{"formula": "Ba3SnS4", "sg": "Pm-3m, No. 221", "case": "Ag in an interstitial position", "xc": "an ML model of the study of a defect (r2SCAN+rVV10, against HSE06's band edges)", "remark": "further charges may be stable", "ΔE_f of the defect at midgap under optimal growth conditions for its formation [eV]": 0.95}